A fitted model's guesses for materials that may not exist.

compound & symmetry & system & method & remark & result \\
\hline
RbBiSe$_{2}$(100) & Fd$\bar{3}$m, cubic & - & ML-BEEF-vdW, on RPBE's structures & - & adsorption energy of OH by BEEF-vdW 0.98 eV \\
Ga$_{4}$SnSb$_{2}$Te & I$\bar{4}$, tetragonal & - & ML-r2SCAN & - & hole mass 0.302 m_e \\
LiBiF$_{4}$ & P4/mmm, tetragonal & - & ML-r2SCAN & without LO-TO splitting & top optical phonon 431 cm-1 \\
a-Nb–Ba–O (21.2 at.% Nb, 13 at.% Ba and 65.9 at.% O) & - & - & ML-r2SCAN+rVV10 & a learned potential made the glass & density 4.82 g/cm³ \\
Na$_{4}$Ca$_{2}$CeThSe$_{8}$ & I$\bar{4}$2m, tetragonal & - & ML-DD-r2SCANH with spin-orbit coupling & - & predicted band gap 2.17 eV \\
a-GaGeSeS (atomic ratio Ga:Ge:Se:S = 5:13:60:22) & - & - & an ML model of a learned potential & - & density 3.65 g/cm³ \\
Hg2W3MoTe6S2 & P-3m1 & - & ML-HSE06 & - & predicted band gap 0.44 eV \\
CdSe/Zn0.8125Mg0.1875Te on AlSb(001) & - & - & ML-HSE06 + spin-orbit coupling & this method failed a lab check & electron barrier from the first layer into the second 1.36 eV \\
Ta$_{2}$Ti$_{2}$N$_{3}$ & I4/m, tetragonal & neutral V$_\text{N}$ defect, nitrogen-rich environment & ML-r2SCAN & - & defect formation energy 3.10 eV \\
Mg3Te2Se & Cc & Li on Mg's site, in the growth that favours it most & ML-r2SCAN+rVV10 with HSE06 band edges & further charges may be stable & formation energy with Fermi level in mid gap 0.31 eV \\
K$_{2}$LiRhH$_{6}$ & P$\bar{3}$m1, trigonal & - & ML-r2SCAN & - & static permittivity 6.6 \\
amorphous La54Si43Ti3 oxynitride with 10% N & - & - & ML-r2SCAN & a learned potential made the glass & predicted gap with tail states 3.53 eV \\